Surrogate-model predictions

[ML-predicted r2SCAN+rVV10] film of hexagonal Ti2AlC(0001) on rhombohedral Ti8C5(0001): work of separation = 5.53 J/m^2
[ML-predicted r2SCAN+rVV10] Pmmn Ag3Sn(100) on Imma BaAg2(011): work of separation = 1.31 J/m^2